Estimates from a network trained on simulations for known or invented materials:

Q: What does ML-GGA-PBEsol give for hexagonal IrS2 (P-62m, no. 189)?
A: The rigidity modulus is 66 GPa.

Q: What does ML-r²SCAN give for the (120) surface of Pd7RhSe8 (P-4)?
A: The adsorption energy E_ads of N at the r2SCAN level is 1.42 eV.